Estimated by a model fitted to DFT

Within surrogate DFT-HSE06, the complex formed by a native N interstitial and a Li dopant on a Ga site in wurtzite GaN is found to have a pairing energy (neutral defects, energy released on pairing) of 4.07 eV.
The complex formed by a Te dopant on an O site and a N dopant on an O site in HfZrO$_{4}$ (Pc, monoclinic) (atomically ordered alloy) was studied in surrogate DFT-HSE06, where its pairing energy (N$_\text{O}^{-}$ + Te$_\text{O}^{2-}$ → (N$_\text{O}$-Te$_\text{O}$)$^{3-}$, energy released on pairing) equals 0.06 eV.
Within ML-estimated DFT-HSE06, the complex formed by an Y dopant on a Zn site and a Sb dopant on a Zn site in cubic ZnS is found to have a pairing energy (Sb$_\text{Zn}^{-}$ + Y$_\text{Zn}^{+}$ → (Sb$_\text{Zn}$-Y$_\text{Zn}$)$^{0}$, energy released on pairing) of 0.68 eV.
Within surrogate DFT-HSE06, the complex formed by an O vacancy defect and a Re dopant on a Hf site in monoclinic HfO$_{2}$ is found to have a pairing energy (n-type limit, E$_{F}$ = E$_{c}$, energy released on pairing) of 1.54 eV.
Interstitial C next to interstitial F in rutile SnO2 (P42/mnm) was studied in surrogate DFT-HSE06, where its pairing energy (n-type limit, E$_{F}$ = E$_{c}$, energy released on pairing) equals 0.86 eV.
Within estimated DFT-HSE06, the complex formed by Cu at an interstitial site and an O dopant on a Si site in 4H-SiC is found to have a pairing energy (O$_\text{Si}^{+}$ + Cu$_\text{i}^{+}$ → (O$_\text{Si}$-Cu$_\text{i}$)$^{2+}$, energy released on pairing) of 0.51 eV.
Within ML-estimated DFT-HSE06, the complex formed by vanadium at an interstitial site and a substitutional Al dopant in diamond cubic Si is found to have a pairing energy (Al$_\text{Si}^{-}$ + vanadium$_\text{i}^{2+}$ + h⁺ → (Al$_\text{Si}$-vanadium$_\text{i}$)$^{2+}$, energy released on pairing) of 1.19 eV.
The complex formed by a Ga dopant on a P site and a Ca dopant on an In site in ZB InP was studied in ML-DFT-HSE06, where its pairing energy (Ca$_\text{In}^{-}$ + Ga$_\text{P}^{+}$ → (Ca$_\text{In}$-Ga$_\text{P}$)$^{0}$, energy released on pairing) equals 0.66 eV.
The complex formed by a Ge vacancy defect and a Sn dopant on a Si site in zinc-blende SiGe (atomically ordered alloy) was studied in ML-DFT-HSE06, where its pairing energy (neutral defects, energy released on pairing) equals 1.17 eV.
The complex formed by Cu at an interstitial site and Cu at an interstitial site in bixbyite In$_{2}$O$_{3}$ (Ia$\bar{3}$, cubic) was studied in ML-predicted DFT-HSE06, where its pairing energy (Fermi level at the host's own trapped hole's level, energy released on pairing) equals -1.42 eV.
Within surrogate DFT-HSE06, the complex formed by antisite Zn on the In sublattice and a Be dopant on an In site in InGaZnO$_{4}$ (P2/m, monoclinic) (atomically ordered alloy) is found to have a pairing energy (Be$_\text{In}^{+}$ + Zn$_\text{In}^{0}$ → (Be$_\text{In}$-Zn$_\text{In}$)$^{+}$, energy released on pairing) of 0.59 eV.
The complex formed by Ni at an interstitial site and Cu at an interstitial site in monoclinic ZrO$_{2}$ (P2$_{1}$/c, monoclinic) was studied in ML-predicted DFT-HSE06, where its pairing energy (Cu$_\text{i}^{2+}$ + Ni$_\text{i}^{+}$ → (Cu$_\text{i}$-Ni$_\text{i}$)$^{3+}$, energy released on pairing) equals -0.09 eV.
The complex formed by Mn at an interstitial site and F at an interstitial site in α-quartz GeO$_{2}$ (P3$_{1}$21, trigonal) was studied in ML-predicted DFT-HSE06, where its pairing energy (Fermi level at the host's own trapped hole's level, energy released on pairing) equals -0.21 eV.
Within ML-predicted DFT-HSE06, the complex formed by K at an interstitial site and a C dopant on a N site in beta-Si$_{3}$N$_{4}$ is found to have a pairing energy (n-type limit, E$_{F}$ = E$_{c}$, energy released on pairing) of -0.1 eV.
Within estimated DFT-HSE06, As on Y's site next to Ge on Y's site in cubic Y2O3 (Ia-3) is found to have a pairing energy (As$_\text{Y}^{0}$ + Ge$_\text{Y}^{-}$ → (As$_\text{Y}$-Ge$_\text{Y}$)$^{-}$, energy released on pairing) of 0.82 eV.
Within estimated DFT-HSE06, the complex formed by an Y dopant on a La site and a Cd dopant on a La site in rhombohedral LaAlO$_{3}$ is found to have a pairing energy (E$_{F}$ = E$_{v}$ + E$_{g}$/2, energy released on pairing) of 0.06 eV.
The complex formed by Li at an interstitial site and an O dopant on a S site in tungstenite (WS$_{2}$) (P6$_{3}$/mmc, hexagonal) was studied in ML-DFT-HSE06, where its pairing energy (O$_\text{S}^{0}$ + Li$_\text{i}^{+}$ → (O$_\text{S}$-Li$_\text{i}$)$^{+}$, energy released on pairing) equals 0.06 eV.
The complex formed by Li at an interstitial site and a substitutional N dopant in Ge-I was studied in ML-predicted DFT-HSE06, where its pairing energy (neutral defects, energy released on pairing) equals 1.35 eV.
The complex formed by a Si dopant on a Ca site and a Ge dopant on a Ca site in cubic CaF$_{2}$ was studied in ML-DFT-HSE06, where its pairing energy (Ge$_\text{Ca}^{2+}$ + Si$_\text{Ca}^{2+}$ → (Ge$_\text{Ca}$-Si$_\text{Ca}$)$^{4+}$, energy released on pairing) equals -0.38 eV.
Within ML-predicted DFT-HSE06, B on Si's site next to Sr on Si's site in α-quartz SiO2 (P3221) is found to have a pairing energy (B$_\text{Si}^{-}$ + Sr$_\text{Si}^{2-}$ → (B$_\text{Si}$-Sr$_\text{Si}$)$^{3-}$, energy released on pairing) of -1.16 eV.
The complex formed by vanadium at an interstitial site and a Se dopant on an O site in corundum (Al$_{2}$O$_{3}$) was studied in estimated DFT-HSE06, where its pairing energy (Se$_\text{O}^{0}$ + vanadium$_\text{i}^{2+}$ → (Se$_\text{O}$-vanadium$_\text{i}$)$^{2+}$, energy released on pairing) equals 0.38 eV.
The complex formed by a C dopant on an O site and a Be dopant on a Mg site in rock-salt MgO was studied in ML-predicted DFT-HSE06, where its pairing energy (neutral defects, energy released on pairing) equals 1.07 eV.
Within surrogate DFT-HSE06, the complex formed by a Sn dopant on a W site and a Na dopant on a W site in 2H-WSe$_{2}$ is found to have a pairing energy (Na$_\text{W}^{-}$ + Sn$_\text{W}^{-}$ → (Na$_\text{W}$-Sn$_\text{W}$)$^{2-}$, energy released on pairing) of 0.51 eV.
Within estimated DFT-HSE06, the complex formed by H at an interstitial site and a Sc dopant on a Ga site in monoclinic Ga$_{2}$O$_{3}$ is found to have a pairing energy (Fermi level at the host's own trapped hole's level, energy released on pairing) of 0.09 eV.